Machine-learning estimates, not calculations

When Te on O's site next to interstitial K in polar orthorhombic HfO2 (Pca21) is calculated with estimated HSE06, the neutral-state association energy is 0.62 eV.
We ran surrogate HSE06 on Fe on In's site next to P on In's site in In0.5Ga0.5As, with In and Ga in alternate (001) planes (the real alloy is mostly random) and found that its binding energy of the complex formed via Fe_In(-1) + P_In(+2) → Fe_In–P_In(+1) is 0.56 eV.
We ran ML-predicted HSE06 on Sb on C's site next to a vacancy of C in 4H-SiC (P63mc) and found that its complex binding energy with E_F at mid-gap is 1.61 eV.
We ran ML-HSE06 on a complex of substitutional Zr on the Be sublattice and a Cu_i interstitial in alpha-BeO (remark: shallow levels aren't counted) and found that its energy of the +4/+3 transition below the conduction band bottom is 7.73 eV.
When the nearest-neighbour configuration of a single Cd atom replacing Si and a vacancy on the Si sublattice in α-quartz SiO2 is calculated with ML-HSE06 (remark: shallow levels aren't counted), the (+1/0) level measured from the valence band maximum is 0.81 eV.
When C on B's site next to interstitial vanadium (V, which isn't a vacancy) in BN (F-43m) is calculated with estimated HSE06, the association energy ((C_B–vanadium_i)^0 formed from C_B^0 + vanadium_i^0, positive means attraction) is 3.34 eV.
We ran surrogate HSE06 on a complex of substitutional C on the N sublattice and a N interstitial in wurtzite AlN (remark: shallow levels aren't counted) and found that its transition level below conduction band (+1/0) is 3.85 eV.
When the Be_Ge-Zn_Ge complex in alpha-Ge is calculated with surrogate HSE06, the fixed-charge binding energy (q = -2) is -0.41 eV.
We ran surrogate hybrid DFT (HSE06) on a complex of interstitial hydrogen and interstitial vanadium in magnesium oxide (Fm$\bar{3}$m) (remark: shallow levels aren't counted) and found that its (4+/3+) transition level above the valence band is 1.93 eV.
We ran estimated r2SCAN on diffusing Mn interstitials carrying total charge +1 in litharge-type SnO and found that its migration barrier is 0.73 eV.
When C interstitial [0] in α-Al2O3 is calculated with ML-predicted HSE06, the migration barrier is 2.7 eV.
We ran ML-HSE06 on Fe substituting for In paired with a missing In atom in bixbyite In2O3 (Ia-3) and found that its binding energy (positive if they attract) (between neutral defects) is 0.33 eV.
When the nearest-neighbour pair of substitutional S on the O site and substitutional Nb on the Zr site in monoclinic ZrO2 is calculated with ML-estimated HSE06, the energy lowering upon pairing, Nb_Zr(0) + S_O(0) → Nb_Zr–S_O(0) is 0.31 eV.
When the Mg_Hf-Si_i complex in zircon-type HfSiO4 is calculated with estimated HSE06, the binding energy (Fermi level at the valence band's top) is 2.02 eV.
We ran estimated HSE06 on Cu occupying one Zn site immediately neighbouring substitutional C on the O site in wurtzite ZnO and found that its binding energy, neutral complex from neutral partners is 0.6 eV.
We ran ML-predicted HSE06 on substitutional Sr on the Zr sublattice next to a H interstitial in Hf0.5Zr0.5O2 in hafnia's polar orthorhombic form, with Hf and Zr in alternate (001) planes and found that its binding energy (positive if they attract) (Fermi level at the conduction band's bottom) is 0.36 eV.
When one C atom in place of a host O atom adjacent to one N atom in place of a host O atom in rutile (TiO2) is calculated with ML-HSE06, the binding energy of the +5 complex is 1.5 eV.
When Na at a site normally held by Cd with Mg substituting for Cd as its nearest neighbour in zinc-blende CdTe is calculated with surrogate HSE06, the stabilization energy of the pair in Mg_Cd(0) + Na_Cd(-1) → Mg_Cd–Na_Cd(-1) is 0.03 eV.
When the sulfur vacancy beside lithium in place of one tungsten atom in tungstenite (WS2) (P63/mmc) is calculated with ML-predicted HSE06, the binding energy in the neutral charge state is 1.45 eV.
We ran surrogate HSE06 on O in interstitial configuration, q = -2 in wurtzite GaN and found that its migration barrier is 2.11 eV.
We ran estimated HSE06 on Cr replacing a Si atom paired with Ti substituting for Si in silicon and found that its binding energy (Fermi level at the valence band's top) is 0.46 eV.
When As on N's site next to interstitial Si in orthorhombic Si2N2O is calculated with surrogate HSE06, the binding energy of the pair in charge state +1 is 0.92 eV.
When Ba at a Ge site next to Mg replacing a Ge atom in quartz-type GeO2 is calculated with surrogate HSE06, the stabilization energy of the pair in Ba_Ge(-1) + Mg_Ge(-1) → Ba_Ge–Mg_Ge(-2) is 1.86 eV.
We ran ML-estimated HSE06 on a Ga_S substitution paired with Y on the Zn site in zinc-blende ZnS (F-43m) and found that its binding energy for E_F pinned at the conduction band's bottom is 0.52 eV.